Values estimated by a neural network for materials that may not exist.

We ran ML-r2SCAN+rVV10 on Mg$_2$SrO$_3$(010) surface in Pnma and found that its ionization potential is 4.25 eV.
We ran ML-r²SCAN on a-Ge–Te–Se–S (34 at.% Ge, 36 at.% Te, 10 at.% Se and 20 at.% S) (remark: a learned potential made the glass) and found that its low-frequency dielectric constant is 16.1.
We ran ML-r²SCAN on yttrium orthovanadate in Immm (remark: without LO-TO splitting) and found that its top zone-centre optical mode is 929 cm^-1.
We ran ML-r²SCAN on SnBe$_2$SiP$_4$ in I-4 and found that its electronic contribution to the dielectric constant is 9.3.